# Machine-learning estimates for real and hypothetical materials

Q: What does ML-r2SCAN+rVV10 give for Sr3CdIn7Sn4 (I-4m2, no. 119)?
A: The formation energy from the elements is -0.34 eV per atom.

Q: What does ML-DFT-PBEsol give for MnTh2N3 (Immm, no. 71)?
A: The formation energy from the elements is -1.46 eV per atom.

Task: estimate the ML-r2SCAN+rVV10 result for Ag2CeI8 (C2/m, no. 12).
Answer: formation energy from the elements -0.66 eV per atom

Q: What does ML-DFT-r2SCAN give for BeCd12Hg7Se4S16 (Imm2, no. 44)?
A: The formation energy from the elements is -0.61 eV per atom.

Task: estimate the ML-r2SCAN+rVV10 result for Cs2Ba2USe6 (C2/m, no. 12).
Answer: formation energy from the elements -1.72 eV per atom

Task: estimate the ML-DFT-r2SCAN result for Sr3LaRh8 (R3m, no. 160).
Answer: formation energy from the elements -0.39 eV per atom

Task: estimate the ML-DFT-r2SCAN result for Sr6Ca3Sb10Mo2Rh15 (P-4m2, no. 115).
Answer: formation energy from the elements -0.72 eV per atom

Q: What does ML-DFT-r2SCAN give for KGa(CO3)2 (R-3, no. 148)?
A: The formation energy from the elements is -1.76 eV per atom.

Q: What does ML-DFT-PBEsol give for AcTmHf21Si3O51 (P-1)?
A: The formation energy from the elements is -3.47 eV per atom.

Q: What does ML-DFT-r2SCAN give for YRh2Pd3 (Cmmm, no. 65)?
A: The formation energy from the elements is -0.44 eV per atom.

Task: estimate the ML-DFT-r2SCAN result for Ni14PtGe (Amm2, no. 38).
Answer: formation energy from the elements -0.02 eV per atom

Task: estimate the ML-DFT-r2SCAN result for InPdCu2 (Cmcm, no. 63).
Answer: formation energy from the elements -0.19 eV per atom